Estimated by a model fitted to DFT

Formula & Method & Remark & Separation work [J/m²] \\
\hline
Ni (100) [Fm3̄m] on a WSi₂ (110) [I4/mmm] substrate & estimated r²SCAN+rVV10 & - & 4.63 \\
P6/mmm YCo5(0001) on R-3m RbPrSe2(10-14) & estimated r²SCAN+rVV10 & this method failed a lab check: work of separation & 1.49 \\